{"compound": "Na2HgO2(001) covered by cubic CdS(110), lattice match 3", "method": "ML-r2SCAN+rVV10 with HSE06 band edges", "valence-band edge of CdS above that of Na2HgO2 [eV]": -0.5}
{"compound": "R-3m AgScO2(11-20) on Fd-3m Ni(111), fit 2", "method": "ML-r2SCAN+rVV10 with HSE06 band edges", "valence-band edge of AgScO2 above that of Ni [eV]": -0.7}
{"compound": "tetragonal HfO2(001) covered by ZnSe(110)", "method": "ML-r2SCAN+rVV10 with HSE06 band edges", "valence-band edge of ZnSe above that of HfO2 [eV]": 3.0}
{"compound": "C2/c NdNbO4(22-1) on I41/a SrWO4(001)", "method": "ML-r2SCAN+rVV10 with HSE06 band edges", "remark": "4f levels left out", "valence-band edge of NdNbO4 above that of SrWO4 [eV]": 0.8}